Surrogate-model predictions for possibly hypothetical materials.

ML-r²SCAN run on amorphous Si82Zr13Y5 oxynitride with 25% N (remark: a learned potential made the glass) finished: εs = 7.08
ML-r²SCAN run on a-SiAlCaON (18.1 at.% Si, 13.6 at.% Al, 9.5 at.% Ca, 44.1 at.% O and 14.7 at.% N) (remark: a learned potential made the glass) finished: εs = 8.7
ML-r²SCAN run on a-Sb-Ti-P (38 at.% Ti and 24 at.% P, balance Sb) (remark: a learned potential made the glass) finished: εs = 25.6
ML-r²SCAN run on a-Sb-Te-Zn (34 at.% Te and 30 at.% Zn, balance Sb) (remark: a learned potential made the glass) finished: εs = 27.2
ML-r²SCAN run on amorphous Zr79Cu21 oxide (remark: a learned potential made the glass) finished: εs = 23.0
ML-r²SCAN run on a-Te-Sn-Se (24 at.% Sn and 11 at.% Se, balance Te) (remark: a learned potential made the glass) finished: εs = 37.9
ML-r²SCAN run on a-As-Ge-Se (34 at.% Ge and 29 at.% Se, balance As) (remark: a learned potential made the glass) finished: εs = 17.0
ML-r²SCAN run on amorphous Zn38Zr32Ag30 oxide (remark: a learned potential made the glass) finished: εs = 18.7
ML-r²SCAN run on a-TaAlSiON (26 at.% Ta, 7.5 at.% Al, 2.1 at.% Si, 32.2 at.% O and 32.2 at.% N) (remark: a learned potential made the glass) finished: εs = 20.5
ML-r²SCAN run on a-Ge-Sb-S-Te (24 at.% Sb, 21 at.% S and 15 at.% Te, balance Ge) (remark: a learned potential made the glass) finished: εs = 28.3
ML-r²SCAN run on a-HfZrAlON (17.7 at.% Hf, 12.8 at.% Zr, 7.2 at.% Al, 43 at.% O and 19.3 at.% N) (remark: a learned potential made the glass) finished: εs = 22.3
ML-r²SCAN run on a-AlMgON (33.4 at.% Al, 13 at.% Mg, 34.9 at.% O and 18.8 at.% N) (remark: a learned potential made the glass) finished: εs = 9.5
ML-r²SCAN run on a-SiBCaLaON (24.7 at.% Si, 6.2 at.% B, 5.3 at.% Ca, 4.9 at.% La, 34.2 at.% O and 24.7 at.% N) (remark: a learned potential made the glass) finished: εs = 9.6
ML-r²SCAN run on amorphous tantalum hafnium lead oxide (Ta0.57Hf0.3Pb0.13O2.155) (remark: a learned potential made the glass) finished: εs = 19.0
ML-r²SCAN run on amorphous silicon zirconium boron oxide (Si0.67Zr0.23B0.1O1.95) (remark: a learned potential made the glass) finished: εs = 5.94
ML-r²SCAN run on a-SrSiON (25.8 at.% Sr, 19.5 at.% Si, 34.5 at.% O and 20.2 at.% N) (remark: a learned potential made the glass) finished: εs = 12.2
ML-r²SCAN run on amorphous Ta66Al18Ba16 oxide (remark: a learned potential made the glass) finished: εs = 15.3
ML-r²SCAN run on a-SiGeAlON (26.2 at.% Si, 11.3 at.% Ge, 2.8 at.% Al, 20.9 at.% O and 38.8 at.% N) (remark: a learned potential made the glass) finished: εs = 8.1
ML-r²SCAN run on amorphous In39Si23Al22Sn16 oxide (remark: a learned potential made the glass) finished: εs = 11.0
ML-r²SCAN run on amorphous tantalum silicon zirconium oxide (Ta0.48Si0.3Zr0.22O2.24) (remark: a learned potential made the glass) finished: εs = 12.7
ML-r²SCAN run on amorphous hafnium phosphorus lanthanum barium oxide (Hf0.43P0.25La0.19Ba0.13O1.9) (remark: a learned potential made the glass) finished: εs = 13.9
ML-r²SCAN run on a-S-Zn-Te (41 at.% Zn and 13 at.% Te, balance S) (remark: a learned potential made the glass) finished: εs = 13.4
ML-r²SCAN run on amorphous Ge46P9Si9S36 (remark: a learned potential made the glass) finished: εs = 16.8
ML-r²SCAN run on a-Si-Sn-Se-B (19 at.% Sn, 15 at.% Se and 14 at.% B, balance Si) (remark: a learned potential made the glass) finished: εs = 19.5
ML-r²SCAN run on a-Se-P-Ge (13 at.% P and 4 at.% Ge, balance Se) (remark: a learned potential made the glass) finished: εs = 9.1
ML-r²SCAN run on amorphous titanium tellurium tantalum indium oxide (Ti0.53Te0.19Ta0.17In0.11O2.03) (remark: a learned potential made the glass) finished: εs = 24.0
ML-r²SCAN run on amorphous Al70Zr22B8 oxynitride with 44% N (remark: a learned potential made the glass) finished: εs = 12.9
ML-r²SCAN run on amorphous Ta54Bi40Al6 oxide (remark: a learned potential made the glass) finished: εs = 22.8
ML-r²SCAN run on amorphous Te55Si45 oxide (remark: a learned potential made the glass) finished: εs = 11.3
ML-r²SCAN run on a-Ge-Ba-O (cation ratio Ge:Ba = 76:24) (remark: a learned potential made the glass) finished: εs = 9.3
ML-r²SCAN run on a-Se-Sb-Ge (38 at.% Sb and 20 at.% Ge, balance Se) (remark: a learned potential made the glass) finished: εs = 26.6
ML-r²SCAN run on amorphous silicon sodium titanium oxide (Si0.72Na0.2Ti0.08O1.7) (remark: a learned potential made the glass) finished: εs = 5.38